Ba2 Cu5 Si4(101) slab (C2/m)
functional: ML-r2SCAN
work function Φ: 3.26 eV

NiO2 (P-3m1), N on O's site
functional: ML-r2SCAN+rVV10 with HSE06 band edges
remark: further charges may be stable
acceptor ionization energy (0/−): 1.59 eV

thallium(III) sulfide (R-3c)
functional: ML-PBE0
formation energy: -0.10 eV atom⁻¹

Br6 Co1 Pt1(3-1-21) slab (R-3), from the bulk band edges
functional: ML-HSE06
IP: 7.46 eV